Machine-learning estimates, not calculations

cubic Y2O3 [Ia-3], Na on Y's site next to Si on Y's site | ML-HSE06 | binding energy (positive if they attract) (Na_Y(-2) + Si_Y(-1) → Na_Y–Si_Y(-3)) -0.12 eV